{"compound": "ZnxCd1−xSe (x = 0.4375)–GaAs1−xPx (x = 0.125) heterointerface on GaAs0.9375Sb0.0625(001)", "method": "ML-HSE06 + SOC", "remark": "this method failed a lab check", "valence-band edge of Zn0.4375Cd0.5625Se above that of GaAs0.875P0.125 [eV]": -0.7}
{"compound": "In0.4375Al0.5625As/GaAs0.9375Sb0.0625 on InP(110)", "method": "ML-HSE06 + SOC", "remark": "this method failed a lab check", "valence-band edge of In0.4375Al0.5625As above that of GaAs0.9375Sb0.0625 [eV]": -0.5}
{"compound": "Al0.75Ga0.25As/In0.375Ga0.625P on GaAs(110)", "method": "ML-HSE06 + SOC", "remark": "this method failed a lab check", "valence-band edge of Al0.75Ga0.25As above that of In0.375Ga0.625P [eV]": 0.0}
{"compound": "GaAs1−xSbx (x = 0.625)–InxAl1−xP (x = 0.25) heterointerface on Ge(110)", "method": "ML-HSE06 + SOC", "remark": "this method failed a lab check", "valence-band edge of GaAs0.375Sb0.625 above that of In0.25Al0.75P [eV]": 1.7}
{"compound": "In0.625Ga0.375As0.9375P0.0625/In0.5625Ga0.4375As0.5Sb0.5 on InAs(001)", "method": "ML-HSE06 + SOC", "remark": "this method failed a lab check", "valence-band edge of In0.625Ga0.375As0.9375P0.0625 above that of In0.5625Ga0.4375As0.5Sb0.5 [eV]": -0.3}
{"compound": "In0.25Ga0.75As0.3125P0.6875–AlAs1−xPx (x = 0.75) heterointerface on GaAs(001)", "method": "ML-HSE06 + SOC", "remark": "this method failed a lab check", "valence-band edge of In0.25Ga0.75As0.3125P0.6875 above that of AlAs0.25P0.75 [eV]": 0.5}
{"compound": "GaAs/AlAs0.5625P0.4375 on Al0.9375Ga0.0625As(110)", "method": "ML-HSE06 + SOC", "remark": "this method failed a lab check", "valence-band edge of GaAs above that of AlAs0.5625P0.4375 [eV]": 0.7}
{"compound": "Zn0.1875Cd0.8125Te/Cd0.6875Mg0.3125Te on CdTe(001)", "method": "ML-HSE06 + SOC", "remark": "this method failed a lab check", "valence-band edge of Zn0.1875Cd0.8125Te above that of Cd0.6875Mg0.3125Te [eV]": 0.2}
{"compound": "Al0.0625Ga0.9375As0.4375Sb0.5625–InP heterointerface on In0.875Al0.125As(001)", "method": "ML-HSE06 + SOC", "remark": "this method failed a lab check", "valence-band edge of Al0.0625Ga0.9375As0.4375Sb0.5625 above that of InP [eV]": 0.7}
{"compound": "In0.0625Al0.9375As0.5P0.5–AlxGa1−xP (x = 0.3125) heterointerface on GaAs0.0625P0.9375(001)", "method": "ML-HSE06 + SOC", "remark": "this method failed a lab check", "valence-band edge of In0.0625Al0.9375As0.5P0.5 above that of Al0.3125Ga0.6875P [eV]": 0.1}
{"compound": "InxGa1−xSb (x = 0.5625)–InxAl1−xSb (x = 0.125) heterointerface on InSb(001)", "method": "ML-HSE06 + SOC", "remark": "this method failed a lab check", "valence-band edge of In0.5625Ga0.4375Sb above that of In0.125Al0.875Sb [eV]": 0.3}
{"compound": "Al0.375Ga0.625P0.6875Sb0.3125–AlxGa1−xP (x = 0.3125) heterointerface on Ge(110)", "method": "ML-HSE06 + SOC", "remark": "this method failed a lab check", "valence-band edge of Al0.375Ga0.625P0.6875Sb0.3125 above that of Al0.3125Ga0.6875P [eV]": 0.5}